# Properties predicted by machine learning for known or invented materials (not calculations)

crystal, method, remark, density [g/cm³]
glassy Mg49W24B27 (at.%), ML-r²SCAN, a learned potential made the glass, 5.89
(B2O3)0.394(SiO2)0.425(K2O)0.181 glass, ML-r2SCAN+rVV10, a learned potential made the glass, 2.10